A fitted model's guesses for known or invented materials

ML-r²SCAN on a learned potential's paths predicts that vacancy-mediated Ba self-diffusion in BaAg4Pd6 (space group Immm, orthorhombic) (path: the easiest) has an activation energy for migration of 2.24 eV. ML-HSE06 on a learned potential's paths predicts that vacancy-mediated Li self-diffusion in Li8TaV7O24 (space group R3, rhombohedral) (ion charge: 1, path: the easiest) has an activation energy for migration of 0.93 eV.